Surrogate-model predictions

| Compound | Method | Remark | Work of separation [J/m²] |
|---|---|---|---|
| K(110) on CaTiO3(001) (orthorhombic perovskite structure) | surrogate r²SCAN+rVV10 | this method failed a lab check: a work of adhesion's change between two substrates | 0.65 |
| tetragonal CuAl2(110)/trigonal CaMg2Bi2(0001) | surrogate r²SCAN+rVV10 | this method failed a lab check: work of separation | 1.54 |
| tetragonal NbTe4(111)/orthorhombic InI(001) | surrogate r²SCAN+rVV10 | this method failed a lab check: work of separation | 0.33 |
| C2/m TaSb2(20-1) on P4/mmm FeNi(101) | surrogate r²SCAN+rVV10 | - | 2.52 |
| Sc(0001) on Ti-ended Ti2GaC(0001) (211 MAX structure) | surrogate r²SCAN+rVV10 | this method has passed no lab check, and failed one on pairs that react | 3.24 |
| film of Sn(100) on PbO(001) | surrogate r²SCAN+rVV10 | this method failed a lab check: a work of adhesion's change between two substrates | 0.39 |
| bcc Ta(100)/C49 ZrSi2(001) | surrogate r²SCAN+rVV10 | - | 3.89 |
| tetragonal NbPd3(001)/cubic Fe4N(111) | surrogate r²SCAN+rVV10 | - | 4.61 |
| β′-TaRu(110)/zinc-blende ZnTe(100) | surrogate r²SCAN+rVV10 | this method failed a lab check: work of separation | 1.67 |
| I-4 Zr3Te(100) on Fm-3m Ir(100) | surrogate r²SCAN+rVV10 | - | 4.95 |
| film of Rh(001) on Ti-terminated Ti2AlC(0001) | surrogate r²SCAN+rVV10 | this method has passed no lab check, and failed one on pairs that react | 6.51 |
| tetragonal CuAlS2(110)/hexagonal MnTe(10-12) | surrogate r²SCAN+rVV10 | - | 0.5 |
| rock-salt InTe(100)/tetragonal CuGaS2(110) | surrogate r²SCAN+rVV10 | this method failed a lab check: work of separation | 0.5 |
| cubic LaSb(100)/monoclinic Ni5Ge3(100) | surrogate r²SCAN+rVV10 | - | 2.21 |
| spinel Co3O4(110)/cubic Ge(110) | surrogate r²SCAN+rVV10 | - | 2.06 |
| Pm-3m ScAl3(111) on I41/amd BaCu2O2(100) | surrogate r²SCAN+rVV10 | this method failed a lab check: work of separation | 1.61 |
| hexagonal PtSn(10-10)/rhombohedral RbSmO2(0001) | surrogate r²SCAN+rVV10 | this method failed a lab check: work of separation | 0.5 |
| orthorhombic Sc2S3(001)/monoclinic ScNbO4(110) | surrogate r²SCAN+rVV10 | - | 0.84 |
| hexagonal Tc(0001)/cubic C(100) | surrogate r²SCAN+rVV10 | this method failed a lab check: work of separation | 5.37 |
| MAX-phase Zr2InN(0001)/orthorhombic Sb2Se3(100) | surrogate r²SCAN+rVV10 | this method failed a lab check: work of separation | 3.02 |
| orthorhombic TiSi(110)/orthorhombic RuP2(010) | surrogate r²SCAN+rVV10 | this method failed a lab check: work of separation | 2.63 |
| I-4 Ni3P(110) on R-3m SrNiF6(11-20) | surrogate r²SCAN+rVV10 | this method failed a lab check: work of separation | 1.57 |
| rhombohedral Ti5Al2C3(0001)/hexagonal LiO(0001) | surrogate r²SCAN+rVV10 | this method failed a lab check: work of separation | 10.67 |
| bcc Ta(100)/rhombohedral B(01-12) | surrogate r²SCAN+rVV10 | this method failed a lab check: work of separation | 4.39 |